rhombohedral Ba₂Hf₇O₁₆ [R3̄, rhombohedral] by ML-r2SCAN -> isotropic average of the lattice thermal conductivity tensor at 300 K without isotopic disorder (phonon Boltzmann equation, r2SCAN meta-GGA) 5.2 W/(m·K)
orthorhombic ordered Ge₁.₅Sn₀.₅H [Cmcm, orthorhombic], at T = 300 K by ML-r2SCAN -> lattice thermal conductivity κ_l in the absence of isotopic disorder 8.5 W/(m·K)
triclinic CuMgTi₂O₆ [P1̄, triclinic], at T = 300 K by ML-r²SCAN+U -> lattice thermal conductivity κ_l in the absence of isotopic disorder 7.9 W/(m·K)
olivine-type LiCoPO₄, at T = 300 K by ML-r²SCAN+U -> lattice thermal conductivity κ_l in the absence of isotopic disorder 3.6 W/(m·K)
trigonal CaMn₂P₂ [P3̄m1, trigonal], at T = 300 K by ML-r2SCAN -> lattice thermal conductivity κ_l in the absence of isotopic disorder 10.6 W/(m·K)
monoclinic Si₃IrO₈ [C2/m, monoclinic], at T = 300 K by ML-r²SCAN+rVV10 -> lattice thermal conductivity κ_l in the absence of isotopic disorder 21.7 W/(m·K)
tetragonal SrZnCl₄ [I4₁/a, tetragonal] by ML-r2SCAN -> isotropic average of the lattice thermal conductivity tensor at 300 K without isotopic disorder (phonon Boltzmann equation, r2SCAN meta-GGA) 1.33 W/(m·K)
monoclinic Ba₆SeS₅ [C2/m, monoclinic], at T = 300 K by ML-r²SCAN+rVV10 -> lattice thermal conductivity κ_l in the absence of isotopic disorder 5.0 W/(m·K)
Mg7ZnHg8Se16 [Cmce] by ML-r²SCAN+rVV10 -> isotropic average of the lattice thermal conductivity tensor at 300 K without isotopic disorder (phonon Boltzmann equation, r2SCAN meta-GGA) 0.51 W/(m·K)
Sc3FeAlS7 [P63], at 300 K by ML-r2SCAN -> lattice thermal conductivity κ_l in the absence of isotopic disorder 1.45 W/(m·K)
monoclinic RbK₂CrF₈ [P2/m, monoclinic], at T = 300 K by ML-r²SCAN+U -> lattice thermal conductivity κ_l in the absence of isotopic disorder 0.78 W/(m·K)
rhombohedral In₃AsS₃ [R3m, rhombohedral], temperature: 300 by ML-r²SCAN+rVV10 -> isotropic average of the lattice thermal conductivity tensor at 300 K without isotopic disorder (phonon Boltzmann equation, r2SCAN meta-GGA) 2.56 W/(m·K)